| Formula | Symmetry | Functional | Heat of formation [eV per atom] |
|---|---|---|---|
| MnCr2FeAu2 | P-3m1 | ML-DFT (r2SCAN) | -0.01 |
| CuBi2NdO4Cl2 | I-4m2 | ML-hybrid DFT (HSE06) | -1.70 |
| SnBiF5 | C2/c | ML-DFT (r2SCAN) | -2.43 |
| Au2LaCaP2 | P6_3/mmc | ML-DFT (r2SCAN) | -1.15 |
| RbKCl2 | P3121 | ML-DFT (r2SCAN) | -2.20 |
| ZnCu2SiTe2S2 | Pmn2_1 | ML-DFT (r2SCAN) | -0.41 |
| Mn2LaSiC | Cmcm | ML-DFT (r2SCAN) | -0.38 |
| Pd4BaO9 | P321 | ML-DFT (r2SCAN) | -0.90 |